Crystal & Symmetry & System & Theory & Remark & Result \\
\hline
ErRu2Al5 & I4/mmm & neutral Ru vacancy, Ru-rich & ML-r2SCAN meta-GGA & - & defect formation energy 2.27 eV \\
InAlP (25% In)–GaPSb (25% Sb) heterointerface, strained to InP (110) & - & - & ML-HSE06 + SOC & this method failed a lab check & hole barrier from the first layer into the second -0.80 eV \\
a-Si$_{24.6}$Mg$_{11.2}$Sc$_{1.5}$O$_{62.7}$ & - & - & ML-r2SCAN meta-GGA & a learned potential made the glass & predicted gap with tail states 4.37 eV \\
Ia-3 Dy2O3(110) on Pnma GeSe(001) & - & - & ML-r²SCAN+rVV10 with HSE06 band edges & 4f levels left out & valence offset (film less substrate) -2.94 eV \\